These calculated values have been blurred a little, so none is exact

{"compound": "alpha-Al2O3", "system": "C–Cu complex (C(O)–Cu(i))", "method": "approximate DFT-HSE06", "remark": "a level of C_O–Cu_i may be missing", "(0/-1) charge transition level above the VBM [eV]": 5.25}